Predictions of a model fitted to DFT for real and hypothetical materials (not first-principles results).

ML-r2SCAN meta-GGA run on crystalline NiPt on amorphous HfO2 (remark: a learned potential made the glass; this method failed a lab check) finished: Φm,eff = 5.05 eV
ML-r²SCAN+rVV10 run on film of BaZnO2(10-10) (P3_121) on Ge(100) (Fd-3m) (remark: this method failed a lab check) finished: work of separation W_sep = 1.67 J/m²